These calculated values have been blurred a little, so none is exact

Within approximate r²SCAN, migration of the palladium interstitial in diamond-cubic germanium (Fd-3m, no. 227) (charge state 0) is found to have a barrier to long-range migration in three dimensions of 0.59 eV.